Estimated by a model fitted to DFT

crystal	theory	remark	work of separation [J/m²]
K2PtS2(011) (Immm) on a MgBr2(0001) (P-3m1) substrate	ML-estimated r2SCAN+rVV10	-	0.2
PtAl(111) (P2_13) on a ZrSe2(0001) (P-3m1) substrate	ML-estimated r2SCAN+rVV10	this method failed a lab check: work of separation	1.2
YPt2(111) (Fd-3m) on a Ti2GaN(10-11) (P6_3/mmc) substrate	ML-estimated r2SCAN+rVV10	-	3.3
VB(010) (Cmcm) on a NbO(110) (Pm-3m) substrate	ML-estimated r2SCAN+rVV10	-	2.6
Mo3Te4(01-12) (R-3) on a Cu2GeS3(010) (Cc) substrate	ML-estimated r2SCAN+rVV10	this method failed a lab check: work of separation	0.4
Cr3C2(001) (Pnma) on a VNi3(001) (I4/mmm) substrate	ML-estimated r2SCAN+rVV10	-	5.6
Fd-3m ScNi2(111) on I4/mcm Zr2Si(101)	ML-estimated r2SCAN+rVV10	-	3.8
LaNi2(110) (Fd-3m) on a RbLuSe2(10-14) (R-3m) substrate	ML-estimated r2SCAN+rVV10	this method failed a lab check: work of separation	0.8
ScNiSb(110) (F-43m) on a MgSc2S4(110) (Fd-3m) substrate	ML-estimated r2SCAN+rVV10	-	1.4
ZrGe2(001) (Cmcm) on a Ni3B(011) (Pnma) substrate	ML-estimated r2SCAN+rVV10	-	3.7
Pnma NiSi(111) on I-4 BPO4(100)	ML-estimated r2SCAN+rVV10	this method failed a lab check: work of separation	0.6
Im-3m Li(100) on R-3c AlF3(10-11)	ML-estimated r2SCAN+rVV10	this method failed a lab check: work of separation	1.4
Li(100) (Im-3m) on a BeSe(100) (F-43m) substrate	ML-estimated r2SCAN+rVV10	this method failed a lab check: work of separation	1.1
MnIr(110) (P4/mmm) on a Ti2InN(0001) (P6_3/mmc) substrate	ML-estimated r2SCAN+rVV10	-	5.2
NdPt2(111) (Fd-3m) on a VRh3(111) (Pm-3m) substrate	ML-estimated r2SCAN+rVV10	-	3.8
PtSn(10-10) (P6_3/mmc) on a BaSnO3(100) (Pm-3m) substrate	ML-estimated r2SCAN+rVV10	this method failed a lab check: work of separation	1.4